Machine-learning estimates, not calculations

surrogate r2SCAN+rVV10 gives Ti$_5$Se$_4$(110) on top of Au(111) a work of separation of 1.32 J/m².
surrogate r2SCAN+rVV10 gives I-42m V3S(101) on Pm-3m HoHg(111) a work of separation of 2.76 J/m².
surrogate r2SCAN+rVV10 predicts that Pt$_5$Se$_4$(001) on top of Mo(100) has a work of separation of 3.03 J/m².
surrogate r2SCAN+rVV10 predicts that PtIn$_2$(111) on top of Hf$_3$AlN(001) has a work of separation of 2.21 J/m².